intermetallic AlTiGa (No. 63)
functional: ML-r2SCAN
imaginary relative permittivity (2nk) at 633 nm: 23.6

intermetallic MgTiPdRh (No. 216)
functional: ML-r2SCAN
imaginary relative permittivity (2nk) at 633 nm: 15.8